formula; space group; theory; predicted slope of E_g versus the natural logarithm of volume [eV]
FeSBr₇; P1, No. 1; ML-r2SCAN+U+rVV10; 0.77